| Compound | Symmetry | System | Theory | r²SCAN ΔE_ads(O) [eV] |
|---|---|---|---|---|
| Co2ReBe | P4/mmm, tetragonal | (102) face | ML-r2SCAN meta-GGA | -1.6 |